These calculated values have been blurred a little, so none is exact

| Crystal | Space group | System | Method | Remark | Result |
|---|---|---|---|---|---|
| α-quartz SiO2 | P3221 | S on O's site next to interstitial Na | approximate hybrid DFT (HSE06) | the host may rearrange around Na_i(-1) | binding energy (positive if they attract) (S_O(0) + Na_i(-1) → S_O–Na_i(-1)) 1.27 eV |
| monoclinic ZrO2 | P21/c | interstitial F next to interstitial H | approximate hybrid DFT (HSE06) | F_i–H_i can rearrange into a lower defect | transition level above valence band (+1/0) 0.77 eV |